As₄Te₄ (P2₁/c) by ML-HSE -> ε_inf 11.2
film of NdNbO₄(221̄) (C2/c) on CdTe(110) (F4̄3m) by ML-r2SCAN+rVV10 (remark: this method failed a lab check) -> work of separation W_sep 0.53 J/m^2
Ca2Mg3O8 (C2/m) by ML-r2SCAN+rVV10 -> κL (avg., isotopically pure, 300 K, r2SCAN-BTE) 10.9 W/m-K
HfZnPd₅Pt₂ (C2/m) by ML-r2SCAN, quasi-harmonic to first order -> αV/3 at 300 K (r2SCAN) 11.3 ppm/K